Q: What does ML-DFT (r2SCAN) give for triclinic Cu5GaNa3Cs2F21 in P-1, triclinic (remark: without LO-TO splitting)?
A: The highest Γ-point phonon frequency is 587 1/cm.

Task: estimate the ML-DFT (r2SCAN) result for rhombohedral Cu3K3As2 in R-3m, rhombohedral.
Answer: ε(0) 11.5

Task: estimate the ML-DFT (r2SCAN) result for orthorhombic Be6La2SrH20 in P212121, orthorhombic.
Answer: mh* 2.17 m_e

Task: estimate the ML-hybrid DFT (HSE06) result for a native S interstitial in tetragonal InAgS2 in I-42d, tetragonal (remark: further charges may be stable).
Answer: (+1/0) thermodynamic transition level above the valence band edge 0.30 eV

Q: What does ML-DFT (r2SCAN) give for the (100) tetragonal Fe5Ti4Gd surface in P4/m, tetragonal?
A: The work function Φ is 3.23 eV.

Q: What does ML-DFT (r2SCAN) give for orthorhombic Pd7Ag2V2Mg2 in Pma2, orthorhombic?
A: The plasma frequency ωp is 2.71 eV.

Task: estimate the ML-DFT (r2SCAN) result for the CoSi–amorphous SiO2 interface (remark: a learned potential made the glass).
Answer: W_sep (unrelaxed) 0.31 J/m^2

Q: What does ML-DFT (r2SCAN) give for Nb and Sn on each other's sites in cubic SnIrNb in F-43m, cubic (charge: 0)?
A: The close anti-site pair energy is 2.72 eV.

Task: estimate the ML-hybrid DFT (HSE06) result for amorphous Al72Si28 oxynitride with 6% N (remark: a learned potential made the glass).
Answer: predicted electronic gap counting tail states 4.83 eV

Q: What does ML-r²SCAN+rVV10 give for orthorhombic In4Mg3YSb3As4 in Cmcm, orthorhombic?
A: The predicted band gap is 0.11 eV.

Q: What does ML-hybrid DFT (HSE06) give for a Ni-on-Cu substitution in α-AlCuCl4 (remark: further charges may be stable)?
A: The (+1/0) thermodynamic transition level above the valence band edge is 1.43 eV.

Task: estimate the ML-r²SCAN+rVV10 with HSE06 band edges result for Re(0001) on top of orthorhombic perovskite-type SrSnO3(001).
Answer: electron Schottky barrier 0.13 eV

Task: estimate the ML-r²SCAN with HSE06 band edges result for a vanadium-on-Al substitution in trigonal AlPO4 in P3121, trigonal (remark: further charges may be stable).
Answer: (+1/0) thermodynamic transition level above the valence band edge 3.00 eV

Q: What does ML-r²SCAN+rVV10 with HSE06 band edges give for the cubic CdSe(110)/orthorhombic Sb2S3(100) interface?
A: The valence band lineup (CdSe measured from Sb2S3) is 0.07 eV.

Q: What does ML-DFT (r2SCAN) give for InCl2F in Immm?
A: The bulk modulus B is 20.5 GPa.

Task: estimate the ML-DFT (r2SCAN) result for Be3CoSe4 in P-43m (at 300 K).
Answer: lattice thermal conductivity κl in the absence of isotopic disorder 48 W m-1 K-1